Estimated by a model fitted to DFT

Compound  Space group  System  Functional  Remark  Transition level below conduction band (0/-1) [eV]
bixbyite In2O3  Ia-3  Cd on In's site next to Zn on In's site  estimated DFT-HSE06  shallow levels aren't counted  1.23